ML-DFT (r2SCAN) gives the (210) surface of BaSrYNbO6 (space group F-43m) a surface energy per unit area of 1.26 J/m².

ML-r2SCAN+rVV10 with HSE06 band edges predicts that rhombohedral GeTe(11-20) with a Hf3Si2(110) overlayer (remark: this method failed a lab check) has an n-type barrier height of 0.55 eV.

ML-DFT (r2SCAN) predicts that AcAlIn2BrClF6 (space group P-3) has a static dielectric constant κ of 23.7.

an ML model of a dielectric-dependent hybrid + SOC gives the junction between β-Ga1.5In0.5O3 and β-Ga2O3 on β-Al0.25Ga1.75O3(−201) (remark: this method failed a lab check) a conduction band lineup (β-Ga2O3 measured from β-In0.5Ga1.5O3) of 0.21 eV.

ML-DFT (r2SCAN) predicts that amorphous silicon aluminum zirconium oxide (Si0.73Al0.22Zr0.05O1.89) (remark: a learned potential made the glass) has an ε_s of 4.76.

ML-r2SCAN+rVV10 gives Ta(110) grown on hexagonal MoS2(0001) (remark: this method failed a lab check) a W_sep of 2.02 J/m².

ML-DFT (r2SCAN) gives the (20-1) surface of Ta5F (space group C2/c) a work function of 4.32 eV.

ML-DFT (r2SCAN) gives Bi4Ir6Se19 (space group I23) (remark: without LO-TO splitting) a top zone-centre optical mode of 241 cm⁻¹.

ML-r2SCAN and r2SCAN+rVV10 predicts that K2PtBr4 (space group P4/mmm) has an electronic dielectric constant of 3.06.

ML-DFT (r2SCAN) gives a neutral C vacancy in ZrTiC2 (space group P4/mmm) (C-rich) an energy of formation of 0.38 eV.

ML-DFT (r2SCAN) gives CuIn2TiO6 (space group Pmmn) an enthalpy of formation of -2.03 eV/atom.

ML-r2SCAN+rVV10 gives the Cu3Au(111)/V-terminated aluminium diboride-structured VB2(0001) interface (remark: this method failed a lab check) a W_sep of 4.12 J/m².

ML-DFT (r2SCAN) gives Lu4O5 (space group P-3) an enthalpy of formation of -3.53 eV/atom.

ML-r2SCAN with HSE06 band edges predicts that a VZn3 contact on O-terminated diamond(110) (remark: this method failed a lab check) has an n-type barrier height of 3.50 eV.

ML-r2SCAN+rVV10 with HSE06 band edges predicts that monolayer TiS3 on VS2 (remark: this method failed a lab check) has an n-type barrier height of 0.80 eV.

ML-r2SCAN+rVV10 with HSE06 band edges predicts that BeO(10-10) deposited on Bi2Te3(0001) has a valence band lineup (BeO measured from Bi2Te3) of -3.08 eV.